| crystal | symmetry | theory | hole mass (in the ab plane) [m_e] |
|---|---|---|---|
| FrAuSe2 | P4/mbm, no. 127 | ML-r2SCAN+rVV10 | 1.8 |
| CBTS (BaCu2SnS4) | P3121, no. 152 | ML-r²SCAN | 1.2 |
| Na3ZnBr5 | I4/mcm | ML-r2SCAN+rVV10 | 1.9 |
| ordered Na0.5Cs0.5F | R-3m, no. 166 | ML-r²SCAN | 6 |
| InGe2NbO8 | I-4m2 | ML-r²SCAN | 2.9 |
| NaBa3RuO6 | R-3c, no. 167 | ML-r²SCAN | 11 |
| Po2RuO6 | P-3m1, no. 164 | ML-r2SCAN+rVV10 | 1.5 |
| YTiPO6 | P312, no. 149 | ML-r²SCAN | 5 |
| Sr3CaZrWO9 | R-3 | ML-r²SCAN | 4 |
| Ge3H2O4 | P41212, no. 92 | ML-r2SCAN+rVV10 | 5 |
| cadmium selenide (CdSe) | P63/mmc, no. 194 | ML-r²SCAN | 1.0 |
| CaMnS2 | P-4m2, no. 115 | ML-r²SCAN | 4 |